{"formula": "cadmium zinc sulfide (CdZn3S4)", "sg": "P-43m, #215", "xc": "ML-r2SCAN", "mean linear CTE at room temperature [10⁻⁶/K]": 6.8}
{"formula": "intermetallic LaAg3Bi3Pd11", "sg": "P-62c, #190", "xc": "ML-r²SCAN, quasi-harmonic to first order", "r2SCAN-calculated average linear thermal expansivity at room temperature [10⁻⁶/K]": 15.7}
{"formula": "intermetallic La4Al3In16", "sg": "P4/mmm, #123", "xc": "ML-r²SCAN, quasi-harmonic to first order", "r2SCAN-calculated average linear thermal expansivity at room temperature [10⁻⁶/K]": 17.2}
{"formula": "intermetallic LaAl3", "sg": "Cmmm, #65", "xc": "ML-r²SCAN, quasi-harmonic to first order", "r2SCAN-calculated average linear thermal expansivity at room temperature [10⁻⁶/K]": 12.9}
{"formula": "SmBe2Si2", "sg": "I4/mmm", "xc": "ML-r2SCAN", "mean linear CTE at room temperature [10⁻⁶/K]": 11.7}
{"formula": "zinc niobium sulfide (ZnNb4S8)", "sg": "P312, #149", "xc": "ML-r2SCAN", "mean linear CTE at room temperature [10⁻⁶/K]": 11.7}
{"formula": "magnesium aluminum selenide (MgAl2Se4)", "sg": "I-4, #82", "xc": "ML-r²SCAN, quasi-harmonic to first order", "r2SCAN-calculated average linear thermal expansivity at room temperature [10⁻⁶/K]": 7.6}
{"formula": "Bi2Fe2Ga2O9", "sg": "Pbam", "xc": "ML-r2SCAN", "mean linear CTE at room temperature [10⁻⁶/K]": 5.9}
{"formula": "tungsten cobalt silicide (W2CoSi2)", "sg": "Immm, #71", "xc": "ML-r²SCAN, quasi-harmonic to first order", "r2SCAN-calculated average linear thermal expansivity at room temperature [10⁻⁶/K]": 6.4}
{"formula": "rhodium zirconium nitride (RhZr4N3)", "sg": "P63/mmc, #194", "xc": "ML-r²SCAN, quasi-harmonic to first order", "r2SCAN-calculated average linear thermal expansivity at room temperature [10⁻⁶/K]": 7.5}
{"formula": "Ir2P", "sg": "I4/mmm", "xc": "ML-r2SCAN", "mean linear CTE at room temperature [10⁻⁶/K]": 6.6}
{"formula": "K2Ga2O(OH)6", "sg": "Aea2, #41", "xc": "ML-r²SCAN, quasi-harmonic to first order", "r2SCAN-calculated average linear thermal expansivity at room temperature [10⁻⁶/K]": 24.0}
{"formula": "scandium tin oxide (Sc2SnO)", "sg": "Pnma, #62", "xc": "ML-r²SCAN+rVV10, quasi-harmonic to first order", "r2SCAN-calculated average linear thermal expansivity at room temperature [10⁻⁶/K]": 11.4}
{"formula": "Mg2CdSeO2", "sg": "Cmc21, #36", "xc": "ML-r²SCAN+rVV10, quasi-harmonic to first order", "r2SCAN-calculated average linear thermal expansivity at room temperature [10⁻⁶/K]": 4.3}
{"formula": "GeSi4C5", "sg": "P21", "xc": "ML-r²SCAN, quasi-harmonic to first order", "r2SCAN-calculated average linear thermal expansivity at room temperature [10⁻⁶/K]": 2.5}
{"formula": "GaVO4", "sg": "C2/m", "xc": "ML-r²SCAN, quasi-harmonic to first order", "r2SCAN-calculated average linear thermal expansivity at room temperature [10⁻⁶/K]": 7.4}